# Machine-learning estimates for possibly hypothetical materials (not simulated directly)

We ran ML-DFT (r2SCAN) on ZnS (001) with a Ru overlayer and found that its interfacial energy per unit area (γ$_{int}$) is 1.9 J m-2. When GaP (001) with a Zr$_{2}$Cu overlayer is calculated with ML-DFT (r2SCAN), the interfacial energy per unit area (γ$_{int}$) is -1.2 J m-2.